Ag2BaF4 (I41/a, no. 88) by ML-DFT (r2SCAN) -> enthalpy of formation -2.38 eV/atom